amorphous Al₂O₃ with a La₃Si metal gate by ML-r²SCAN (remark: a learned potential made the glass; this method failed a lab check) => WF_eff 3.3 eV
Fe₂Pt₆Au [C2/m, no. 12] by ML-r²SCAN => plasma energy 4.4 eV
Fe₃₉Co₂₅Ta₇B₂₉ metallic glass (at.%) by ML-r²SCAN (remark: a learned potential made the glass; the modulus is about 15% above a fully relaxed glass's) => modulus of elasticity 201 GPa
In(101)/BaSO₄(100) interface by ML-r2SCAN+rVV10 (remark: this method failed a lab check) => interface separation energy 0.3 J/m²